1. monoclinic SrInSiGe2 (P2_1/m): ML-DFT (r2SCAN) predicted energy gap 0.00 eV
2. amorphous N87Te13 (ρ = 2.154 g/cm³): ML-r²SCAN+rVV10 (remark: a learned potential made the glass) Young's modulus E 58 GPa
3. trigonal Pu3Np3Tl6Pt2S14 (P3): ML-r²SCAN+rVV10 (remark: without LO-TO splitting) highest-frequency Γ mode without LO–TO splitting 318 1/cm
4. monoclinic Ba3Er5SbPt4Au (P2): ML-DFT (r2SCAN) Drude plasma energy ħΩ_p 2.03 eV